A fitted model's guesses for materials that may not exist:

According to ML-DFT (r2SCAN), BaCaAsCl (#215) has a ZPVE of 23.3 meV/atom.
According to ML-r2SCAN+rVV10, Cd2SO4 (#13) has a ZPVE of 70.7 meV/atom.
At the ML-DFT (r2SCAN) level, GaSeS (#14) shows a ZPVE of 34.8 meV/atom.
According to ML-DFT (r2SCAN), La3MoO6 (#217) has a ZPVE of 52.0 meV/atom.
At the ML-DFT (r2SCAN) level, Tb3NiAlSe7 (P63) shows a ZPVE of 27.5 meV/atom.
According to ML-DFT (r2SCAN), ZrPtGe (#109) has a ZPVE of 28.3 meV/atom.
According to ML-DFT (r2SCAN), BaAgInF6 (#102) has a ZPVE of 37.8 meV/atom.
At the ML-r2SCAN+U level, NiCrO(AsO4) (#12) shows a ZPVE of 77 meV/atom.
At the ML-DFT (r2SCAN) level, TlCrPa2O8 (#65) shows a ZPVE of 59.2 meV/atom.
At the ML-DFT (r2SCAN) level, LiZn2ScS4 (R3m) shows a ZPVE of 41.6 meV/atom.
According to ML-DFT (r2SCAN), CuCr2Te4 (#10) has a ZPVE of 24.7 meV/atom.
According to ML-r2SCAN+U, BaCo2(AsO4)2 (R-3) has a ZPVE of 68.6 meV/atom.
According to ML-r2SCAN+rVV10, Cd3Hg3Te4Se4 (#166) has a ZPVE of 18.0 meV/atom.
According to ML-r2SCAN+U, NaCaCe2(CO3)4F (#194) has a ZPVE of 97 meV/atom.
At the ML-r2SCAN+rVV10 level, Sr2Ca2SbAsS (#57) shows a ZPVE of 26.4 meV/atom.
At the ML-DFT (r2SCAN) level, Zn3CuSiO6 (#15) shows a ZPVE of 71.6 meV/atom.